These calculated values have been blurred a little, so none is exact

approximate DFT-r2SCAN gives indium interstitial migration in HfSiO4 (space group I41/amd, tetragonal) (zircon-type, 1+ charge state) a migration energy along [0 0 1] of 0.26 eV.
approximate DFT-r2SCAN predicts that v_Ga-mediated Al_Ga diffusion in GaP (space group F-43m, cubic) (zinc-blende, 3- charge state) has an Em (3D) of 1.73 eV.